Surrogate-model predictions for materials that may not exist:

ML-r²SCAN+rVV10 run on HoRh(111)/Nb5B6(010) interface (remark: this method failed a lab check) finished: work of separation = 4.27 J/m^2
ML-r²SCAN+rVV10 run on Ag2ZnSiO4(010)/InP(100) interface, lattice match 2 (remark: this method failed a lab check) finished: work of separation = 1.50 J/m^2
ML-r²SCAN+rVV10 run on TaC(100)/NbGa3(112) interface (remark: this method failed a lab check) finished: work of separation = 2.21 J/m^2
ML-r²SCAN+rVV10 run on Na(110)/Ta2C(0001) interface (remark: this method failed a lab check) finished: work of separation = 1.56 J/m^2
ML-r²SCAN+rVV10 run on C2/m TaAs2(100) on Fm-3m Cu(111), fit 4 (remark: this method failed a lab check) finished: work of separation = 2.57 J/m^2
ML-r²SCAN+rVV10 run on Pm-3m TaIr3(100) on P63/mmc Ru(0001) (remark: this method failed a lab check) finished: work of separation = 6.14 J/m^2
ML-r²SCAN+rVV10 run on Fm-3m Ir(100) on I-4 ZnIn2Te4(001), fit 2 (remark: this method failed a lab check) finished: work of separation = 2.55 J/m^2
ML-r²SCAN+rVV10 run on ZnAl2O4(110)/TbAsO4(100) interface (remark: this method failed a lab check) finished: work of separation = 1.95 J/m^2
ML-r²SCAN+rVV10 run on LiBr(100)/HgCdO2(11-1) interface (remark: this method failed a lab check) finished: work of separation = 0.52 J/m^2
ML-r²SCAN+rVV10 run on TlErS2(0001)/VB2(10-12) interface (remark: this method failed a lab check) finished: work of separation = 1.04 J/m^2
ML-r²SCAN+rVV10 run on CuAu(101)/ZnSiO3(100) interface (remark: this method failed a lab check) finished: work of separation = 1.21 J/m^2
ML-r²SCAN+rVV10 run on R-3m Sb(0001) on I4/mmm Ba2ZrS4(001) (remark: this method failed a lab check) finished: work of separation = 0.33 J/m^2